# Neural-network predictions for known or invented materials

With ML-HSE, we obtain for Sn on Bi's site in BiInS3 (space group Pnma) (remark: further charges may be stable) an E(+1/0) - E_VBM of 1.05 eV.
With ML-r²SCAN with HSE06 band edges, we obtain for the point defect Li_i in calcium hydride (space group Pnma) (remark: further charges may be stable) an E(+1/0) - E_VBM of 3.93 eV.
Calculations on Al on Be's site in Be2GeSiP4 (space group I-4) with ML-r²SCAN with HSE06 band edges (remark: further charges may be stable) yield an E(+1/0) - E_VBM of 1.53 eV.
With ML-DD-RSH-CAM, we obtain for the point defect S_Rb in RbSc5S8 (space group C2/m) (remark: further charges may be stable) an E(+1/0) - E_VBM of 1.02 eV.